Estimated by a model fitted to DFT

α-Al2O3 (R-3c), sulfur at the oxygen position complexed with silicon at the aluminum position; surrogate HSE; Eb (S_O⁰ + Si_Al²⁻ → (S_O–Si_Al)²⁻, positive means attraction) 1.01 eV
wurtzite GaN (P63mc), C on Ga's site next to interstitial Cr; ML-predicted HSE; Eb (neutral pair from neutral constituents, positive means attraction) 2.43 eV
4H-SiC, fluorine at the carbon position complexed with molybdenum at the carbon position; ML-HSE; Eb (EF at the VBM, positive means attraction) -1.59 eV
monoclinic HfO2 (P21/c), F on O's site next to La on Hf's site; surrogate HSE; Eb (F_O¹⁺ + La_Hf¹⁻ → (F_O–La_Hf)⁰, positive means attraction) 0.56 eV
m-ZrO2, barium at the zirconium position complexed with cadmium at the zirconium position; surrogate HSE; Eb (Ba_Zr⁰ + Cd_Zr²⁻ → (Ba_Zr–Cd_Zr)²⁻, positive means attraction) 1.24 eV
bixbyite In2O3 (Ia-3), aluminum at the indium position complexed with hydrogen at an interstitial site; ML-estimated HSE; Eb (Al_In⁰ + H_i¹⁺ → (Al_In–H_i)¹⁺, positive means attraction) 0.23 eV
sinoite (Si2N2O), boron at the silicon position complexed with iodine at the nitrogen position; ML-HSE; Eb (neutral pair from neutral constituents, positive means attraction) 4.16 eV
α-quartz SiO2 (P3221), Nb on Si's site next to a vacancy of O; ML-estimated HSE; Eb (Nb_Si¹⁺ + V_O⁰ → (Nb_Si–V_O)¹⁺, positive means attraction) 0.83 eV
w-AlN, arsenic at the nitrogen position complexed with gallium at the aluminum position; estimated HSE; Eb (As_N⁰ + Ga_Al⁰ → (As_N–Ga_Al)⁰, positive means attraction) 0.14 eV
HfZrO4 (Pc), carbon at the oxygen position complexed with silicon at the zirconium position, an ordered alloy; ML-HSE; Eb (neutral pair from neutral constituents, positive means attraction) 1.84 eV
zinc-blende SiGe (F-43m), Ni on Ge's site next to interstitial F, an ordered alloy; ML-estimated HSE; Eb (Ni_Ge⁰ + F_i¹⁺ → (Ni_Ge–F_i)¹⁺, positive means attraction) 0.81 eV
zinc-blende GaAs (F-43m), Sr on Ga's site next to a vacancy of Ga; ML-estimated HSE; Eb (neutral pair from neutral constituents, positive means attraction) 1.41 eV
zincite (ZnO), lanthanum at the zinc position complexed with sodium at the zinc position; ML-HSE; Eb (La_Zn¹⁺ + Na_Zn¹⁻ → (La_Zn–Na_Zn)⁰, positive means attraction) 0.49 eV
2H-WS2, oxygen at the sulfur position complexed with oxygen at an interstitial site; surrogate HSE; Eb (O_S⁰ + O_i²⁻ → (O_S–O_i)²⁻, positive means attraction) 0.5 eV
2H-MoS2 (P63/mmc), interstitial Cl next to interstitial H; surrogate HSE; Eb (EF at the VBM, positive means attraction) 0 eV
ZB InP, fluorine at the phosphorus position complexed with beryllium at an interstitial site; ML-estimated HSE; Eb (F_P⁰ + Be_i⁰ → (F_P–Be_i)⁰, positive means attraction) 1.38 eV